At the ML-r2SCAN+rVV10 level, Na (110)/GaN (11−20) (wurtzite structure) (remark: this method failed a lab check) shows an interfacial cleavage energy of 1.0 J/m^2.
According to ML-r²SCAN, Ru3Os on top of ZrO2 (remark: a learned potential made the glass) has an unrelaxed work of separation of 2.2 J/m^2.
According to ML-r²SCAN, RbAl3Zn3InAs4 [R-3m, No. 166] has a formation energy from the elements of -0.4 eV per atom.
According to ML-r²SCAN, the (11-20) surface of LuPt3CuB [P6/mmm] has a meta-GGA (r2SCAN) adsorption energy for *O of -1.1 eV.
At the ML-DD-RSH-CAM level, interstitial H in AuOBr [R-3] (remark: further charges may be stable) shows a (+/0) defect level above the top of the valence band of 1.9 eV.
According to ML-r²SCAN, largely disordered Hf3Ru on top of HfSiO4 (remark: a learned potential made the glass) has an unrelaxed work of separation of 3.3 J/m^2.
According to ML-r2SCAN+rVV10, SnC6As2H18Cl4 [P2_1/c, No. 14] has a formation energy from the elements of -0.4 eV per atom.
At the ML-r2SCAN+rVV10 with HSE06 band edges level, a substitutional As impurity at the Se site (As_{Se}) in Ba2SiSe4 [P2_1/m, No. 11] (remark: further charges may be stable) shows a (+/0) defect level above the top of the valence band of 0.8 eV.